Predictions of a model fitted to DFT for materials that may not exist.

With ML-r2SCAN, we obtain for Ba3ZrO5 (P-4n2) a conduction-band effective mass of 0.77 mₑ. Calculations on trigonal CsLi₂At₃ (P-3m1) with ML-r2SCAN+rVV10 yield a conduction-band effective mass of 0.275 mₑ.